| Compound | Space group | Theory | Result |
|---|---|---|---|
| ordered SrSe0.75S0.25 | R-3m, #166 | ML-HSE06 hybrid DFT | electronic permittivity 4.5 |
| Ba2La2O5 | Cmce, #64 | ML-r2SCAN meta-GGA | electronic permittivity 4.4 |
| Ca5S6Sr | C2/m, #12 | ML-r2SCAN and r2SCAN+rVV10 | electronic permittivity 4.6 |
| AsIn3Se4Zn | R3m, #160 | ML-r2SCAN meta-GGA | electronic permittivity 7.3 |
| Al3LaMg4O10 | Cm, #8 | ML-r2SCAN meta-GGA | electronic permittivity 3.3 |
| cesium manganese fluoride (CsMnF3) | C2/c, #15 | ML-HSE06 hybrid DFT | electronic permittivity 2.3 |
| B3Be3N3O5Sr2 | P1, #1 | ML-HSE06 hybrid DFT | electronic permittivity 3.1 |
| SrCaAg2P2 | P-3m1 | ML-r2SCAN meta-GGA | electronic permittivity 12 |
| BiAu3S3 | P212121 | ML-r2SCAN meta-GGA | electronic permittivity 10 |
| Li2Se | Fm-3m | ML-HSE06, on the structure from r2SCAN+rVV10 | electronic permittivity in HSE06 4.0 |
| ordered Cs0.5Na0.5Br | P4/nmm, #129 | ML-HSE06 hybrid DFT | electronic permittivity 2.6 |
| AlBa2Ge3N25Si14 | Iba2, #45 | ML-r2SCAN meta-GGA | electronic permittivity by r2SCAN 4.3 |
| SrNa2SnS4 | I222 | ML-r2SCAN meta-GGA | electronic permittivity by r2SCAN 4.4 |
| Ba3Ge2O14PbW2 | Cmm2, #35 | ML-HSE06 hybrid DFT | electronic permittivity 3.9 |
| F48N8NbO16Sb7 | Immm, #71 | ML-r2SCAN meta-GGA | electronic permittivity 2.0 |
| Ba2ClInO3 | P4/nmm, #129 | ML-HSE06 hybrid DFT | electronic permittivity 3.6 |
| As2Se3Si3 | P1, #1 | ML-HSE06 hybrid DFT | electronic permittivity 7.4 |
| La3O14Sn4Y | R-3m, #166 | ML-r2SCANh | electronic permittivity 4.0 |
| Al7NdO18Sr6 | R-3, #148 | ML-r2SCAN meta-GGA | electronic permittivity by r2SCAN 2.9 |
| Ca2InO5Y | Cmc2_1, #36 | ML-r2SCAN meta-GGA | electronic permittivity 3.9 |
| AlBiO3 | R3m, #160 | ML-HSE06 hybrid DFT | electronic permittivity 5.0 |
| La3BiSe6 | Pnnm | ML-HSE06 hybrid DFT | electronic permittivity 9 |
| GaO9V3 | P6_3/m, #176 | ML-HSE06 hybrid DFT | electronic permittivity 3.4 |
| Cs5Mg3Na8Ni2O16Sb2 | P-1, #2 | ML-HSE06, on the structure from r2SCAN+U | electronic permittivity in HSE06 3.0 |